Neural-network predictions for known or invented materials (not calculations).

| compound | space group | system | theory | ionization energy [eV] |
|---|---|---|---|---|
| SbNOF6 | R3, no. 146 | (14-50) surface | ML-r2SCAN+rVV10 | 9.87 |
| Ca3Ga3N5 | P-1, no. 2 | (10-1) surface | ML-r2SCAN meta-GGA | 3.43 |
| Ni5O2(AsO4)2 | P-1, no. 2 | (110) surface | ML-r2SCAN+U | 6.59 |
| KBaCaSe2S | Pmmm | (112) surface | ML-r2SCAN+rVV10 | 3.91 |